Machine-learning estimates, not calculations

* beta-Ga2O3 in C2/m, complex of Mo on the Ga site and substitutional N on the O sublattice: ML-predicted HSE06 (remark: shallow levels aren't counted) ε(+2/+1) measured down from the conduction band edge 1.95 eV
* 2H-MoS2 in P63/mmc, Zn at a Mo site next to a S vacancy: estimated HSE06 binding energy in the neutral charge state 1.44 eV
* beta-Si3N4, complex of a hafnium atom occupying a silicon site and sulfur replacing a nitrogen atom: ML-predicted HSE06 binding energy (positive if they attract) (Hf_Si(0) + S_N(+1) → Hf_Si–S_N(+1)) 0.1 eV
* diamond cubic Si in Fd-3m, nearest-neighbour configuration of F at a site normally held by Si and the Li interstitial: ML-predicted HSE06 binding energy (positive if they attract) (F_Si(-1) + Li_i(+1) → F_Si–Li_i(0)) 1.37 eV
* 4H-SiC in P63mc, As substituting for Si as a nearest neighbour of the S-on-C substitution: ML-predicted HSE06 (remark: shallow levels aren't counted) thermodynamic charge transition level (+2/+1) from the valence band 1.52 eV
* monoclinic HfO2, N_i interstitial beside In replacing a Hf atom: ML-predicted HSE06 (remark: shallow levels aren't counted) E(0/-2) − E_VBM 2.89 eV
* wurtzite BeO, Ga in place of one O atom beside Ga replacing a Be atom: surrogate HSE06 (remark: shallow levels aren't counted) energy of the +4/+3 transition below the conduction band bottom 7.61 eV
* cubic GaP, nearest-neighbor pair of a Cu interstitial and substitutional Ag on the Ga sublattice: ML-estimated HSE06 binding energy of the complex formed via Ag_Ga(-1) + Cu_i(+1) → Ag_Ga–Cu_i(0) 0.76 eV
* tetragonal SrTiO3, In_Ti-Mg_Ti pair: estimated HSE06 (remark: shallow levels aren't counted) 0/-1 charge-state transition energy above the VBM 0.47 eV
* bixbyite In2O3, Ti at an In site beside substitutional S on the O sublattice: surrogate HSE06 (remark: shallow levels aren't counted) ε(+7/+5) above the valence band maximum 0.53 eV
* monoclinic ZrO2, first-neighbour pair formed by the Li_Zr substitutional defect and substitutional W on the Zr site: surrogate HSE06 (remark: shallow levels aren't counted) transition level below conduction band (-1/-2) 1.56 eV
* wurtzite AlN in P63mc, Re in place of one Al atom paired with Re on the Al site: estimated HSE06 (remark: shallow levels aren't counted) +4/+3 transition level relative to the CBM (downward) 4.64 eV
* zinc-blende AlAs, complex of an extra, interstitial Co atom and an extra, interstitial H atom: ML-estimated HSE06 binding energy (positive if they attract) (between neutral defects) 2.37 eV
* wurtzite GaN in P63mc, Mn_Ga-Nb_Ga complex: estimated HSE06 binding energy with pair and constituents neutral 1.97 eV
* zinc-blende InP, He(i)^0: estimated HSE06 rate-limiting migration barrier 0.78 eV
* wurtzite ZnO in P63mc, V_O-Fe_i complex: ML-estimated HSE06 energy gain upon v_O(0) + Fe_i(0) → v_O–Fe_i(0) 0.55 eV